Surrogate-model predictions for real and hypothetical materials (not simulated directly):

Q: What does ML-r2SCAN meta-GGA give for YMg4Zr4 (I4/mmm) (remark: probably metallic, and in good metals electrons carry most of the heat)?
A: The glass limit of κ_lat is 0.687 W/m-K.

Q: What does ML-r2SCAN meta-GGA give for Mn8Zr3Y (#8) (remark: probably metallic, and in good metals electrons carry most of the heat)?
A: The glass limit of κ_lat is 0.95 W/m-K.

Task: estimate the ML-r2SCAN meta-GGA result for Ru2Ti2V (#63) (remark: probably metallic, and in good metals electrons carry most of the heat).
Answer: glass limit of κ_lat 1.35 W/m-K

Q: What does ML-r2SCAN meta-GGA give for ZnAl2V (#63) (remark: probably metallic, and in good metals electrons carry most of the heat)?
A: The glass limit of κ_lat is 1.38 W/m-K.

Task: estimate the ML-r2SCAN meta-GGA result for VTiB4 (#71) (remark: probably metallic, and in good metals electrons carry most of the heat).
Answer: glass limit of κ_lat 3.10 W/m-K

Task: estimate the ML-r2SCAN meta-GGA result for Zn2NbTaO7 (#160).
Answer: glass limit of κ_lat 1.42 W/m-K

Task: estimate the ML-r2SCAN meta-GGA result for PtAgNi (#83) (remark: probably metallic, and in good metals electrons carry most of the heat).
Answer: glass limit of κ_lat 0.788 W/m-K

Q: What does ML-r2SCAN+rVV10 give for Bi3In4Nd (#8) (remark: probably metallic, and in good metals electrons carry most of the heat)?
A: The glass limit of κ_lat is 0.306 W/m-K.

Task: estimate the ML-r2SCAN meta-GGA result for CoCu4AgTeS8 (C2/m) (remark: probably metallic, and in good metals electrons carry most of the heat).
Answer: glass limit of κ_lat 0.735 W/m-K

Task: estimate the ML-r2SCAN meta-GGA result for Sc4CoNi2Au (P63mc) (remark: probably metallic, and in good metals electrons carry most of the heat).
Answer: glass limit of κ_lat 0.831 W/m-K

Task: estimate the ML-r2SCAN meta-GGA result for EuC2O2Br2 (#161).
Answer: glass limit of κ_lat 0.409 W/m-K

Q: What does ML-r2SCAN meta-GGA give for Ag8Cu (I4/mmm) (remark: probably metallic, and in good metals electrons carry most of the heat)?
A: The glass limit of κ_lat is 0.614 W/m-K.

Q: What does ML-r2SCAN meta-GGA give for Ca3ZrO6 (R-3)?
A: The glass limit of κ_lat is 1.25 W/m-K.

Task: estimate the ML-r2SCAN+rVV10 result for RhNiSe4 (#12) (remark: probably metallic, and in good metals electrons carry most of the heat).
Answer: glass limit of κ_lat 0.621 W/m-K

Q: What does ML-r2SCAN meta-GGA give for InZn4Ag (#216) (remark: probably metallic, and in good metals electrons carry most of the heat)?
A: The glass limit of κ_lat is 0.528 W/m-K.

Task: estimate the ML-r2SCAN meta-GGA result for MgMn8V3 (#156) (remark: probably metallic, and in good metals electrons carry most of the heat).
Answer: glass limit of κ_lat 1.17 W/m-K